Compound, Space group, System, Theory, Remark, Result
titanium pyroarsenate, "C2, No. 5", -, ML-r2SCAN, -, static dielectric constant κ 16.0
Ca2Bi2S5, "P222, No. 16", "(001) facet, from the bulk band edges", ML-r2SCAN+rVV10, -, ionization energy 5.80 eV
ordered CsInTe0.5Se1.5, "C2, No. 5", point defect In_Cs, ML-r2SCAN+rVV10 with HSE06 band edges, further charges may be stable, (0/+1) charge transition level above the VBM 0.80 eV
bilayer TiSiTe, -, -, ML-r2SCAN+rVV10, this method failed a lab check, reversible work of separation per unit interface area 0.459 J/m^2
BaAl23Ga7P30, "P-43m, No. 215", -, ML-r2SCAN, without LO-TO splitting, highest-frequency Γ mode without LO–TO splitting 462 cm^-1
LiCeSi2, "Pnma, No. 62", -, ML-r2SCAN, -, estimated band-gap energy 0.00 eV
Tl7IrO6, "Cmmm, No. 65", -, ML-r2SCAN, -, formation enthalpy -0.74 eV/atom
Nb14SnSb, "Cmmm, No. 65", -, ML-r2SCAN, -, plasma frequency 3.97 eV
Ba2H2Po, "I4/mmm, No. 139", -, ML-HSE06, -, estimated band-gap energy 2.14 eV
ZnTi3, "P63/mmc, No. 194", (0001) facet, ML-r2SCAN, -, workfunction 4.33 eV
Sm2WO6, I-42m, (112) surface, ML-r2SCAN, -, surface energy γ 0.84 J/m^2
ordered BeSiAs0.5P1.5, "C2, No. 5", -, ML-r2SCAN, -, r2SCAN electronic dielectric constant 9.0
LiNbTl3Pt2S8, "C222, No. 21", -, ML-r2SCAN+rVV10, -, formation enthalpy -0.65 eV/atom
cadmium iodate, "P21, No. 4", -, an ML model of an optimally tuned hybrid with spin-orbit coupling, -, estimated band-gap energy 5.59 eV
V3N2, "Pmn21, No. 31", -, ML-PBEsol, -, bulk modulus 304 GPa
Nd2Si3O9, C2/c, (100) surface, ML-r2SCAN, 4f levels left out, ionization energy 6.78 eV